ML-r²SCAN gives the Ag2Co2O7(110) surface [Fd-3m] a work function φ of 6.21 eV.
ML-r²SCAN with HSE06 band edges predicts that a native rhodium interstitial in MnRh2Se4 [Fd-3m] (in the growth environment that most promotes this defect) (remark: further charges may be stable) has an E_form (E_F at midgap) of 1.91 eV.
ML-r²SCAN gives the AgP3O8(100) surface [Pnma] a surface energy σ of 0.31 J m-2.
ML-LDA predicts that the W4Ga2C3(0001) surface [P-6m2] has a surface energy σ of 1.83 J m-2.
ML-r²SCAN+rVV10 predicts that the KCu2Te2(213) surface [I4/mmm] has a surface energy σ of 0.39 J m-2.
ML-r²SCAN gives Na3U8PbO24 [P3m1] a G of 54 GPa.
ML-r²SCAN gives Li2TlAsSe4 [I-4] a G of 7.7 GPa.
ML-RPBE predicts that the ZnMnO3(100) surface [Pnma] has an E_ads(N) from RPBE of 1.79 eV.